Estimates from a network trained on simulations for possibly hypothetical materials.

[ML-PBEsol] Fe2VSi2 in R3: predicted VBM–CBM gap = 0.00 eV
[ML-r2SCAN+rVV10] TcCCl7 in Amm2: predicted VBM–CBM gap = 1.30 eV
[ML-vdW-DF3-opt2] CuMgSnS4 in Imma: predicted VBM–CBM gap = 0.00 eV
[ML-PBEsol] Ga15Ni12Sn10Bi3Pt18Au2 in R-3m: predicted VBM–CBM gap = 0.00 eV
[ML-r²SCAN] Ce5Al4Ag5Pd6 in P-6m2: predicted VBM–CBM gap = 0.00 eV
[ML-r2SCAN+rVV10] Ru2SO6 in P1: predicted VBM–CBM gap = 0.04 eV
[ML-r2SCAN+rVV10] Rb3Ba4Sc3Ag6Sb12 in P-3m1: predicted VBM–CBM gap = 0.00 eV
[ML-r²SCAN] FeCu8 in I4/mmm: predicted VBM–CBM gap = 0.00 eV
[ML-r2SCAN+rVV10] BeTiCl4 in C2/m: predicted VBM–CBM gap = 0.93 eV
[ML-r²SCAN] ScIrH3 in P-3m1: predicted VBM–CBM gap = 0.00 eV
[ML-r²SCAN] Zn8Ag4Au17 in I-43m: predicted VBM–CBM gap = 0.00 eV
[ML-r²SCAN] In2Si2O5 in Fm-3m: predicted VBM–CBM gap = 2.20 eV